Approximate values from a learned model for real and hypothetical materials (not first-principles results)

We ran ML-r2SCAN+rVV10 on Cd2GeTe2S (space group P-1) (at 300 K) and found that its thermal diffusivity of the lattice is 1.00 mm²/s.